ML estimates for materials that may not exist (not calculations).

MgCu2-type YNi2(100)/tetragonal Ba3SiO5(110) junction
functional: ML-r²SCAN+rVV10
remark: this method failed a lab check
work of separation: 1.8 J m-2

tetragonal Tl2PdCl4 (P4/mmm, no. 123)
functional: ML-r²SCAN and r²SCAN+rVV10
static relative permittivity: 9

CaB2AsIrS5 (P1)
functional: ML-r2SCAN
hole effective mass mh*: 1.3 m_e

In0.4375Ga0.5625As0.625P0.375/Ga0.75In0.25P heterojunction on a (001) GaAs substrate
functional: ML-HSE06 + spin-orbit coupling
remark: this method failed a lab check
valence-band edge of In0.4375Ga0.5625As0.625P0.375 above that of In0.25Ga0.75P: 0.3 eV

orthorhombic LaPt10V2(0 1 0) slab (Fmmm, no. 69)
functional: ML-r2SCAN
electron work function: 4.7 eV

Zr0.7Sc0.3O1.85 deposited on GaN
functional: ML-r²SCAN with hybrid band edges
remark: a learned potential made the glass; this method failed a lab check
conduction-band edge of Zr0.7Sc0.3O1.85 above that of GaN: 1.4 eV

rhombohedral Fe2Co5Ga(10-11) slab (R-3m, no. 166)
functional: ML-r2SCAN
surface energy σ: 2.5 J m-2

tin-germanium-tellurium glass (15 at.% Sn, 5 at.% Ge and 80 at.% Te)
functional: ML-r²SCAN with HSE06's shift
remark: a learned potential made the glass; this method failed a lab check
predicted band gap energy by the Tauc method: 0.3 eV